{"formula": "Cr₂GeMnTe₆", "sg": "I4̄c2", "xc": "ML-r2SCAN+rVV10", "plasma frequency [eV]": 1.77}